Zr2MnAsSe2 (P-4m2) by ML-r2SCAN+rVV10 => ΔHf -1.2 eV atom⁻¹
Mg2Mn2In6NiRh (Pm, no. 6) by ML-r2SCAN => ΔHf -0.2 eV atom⁻¹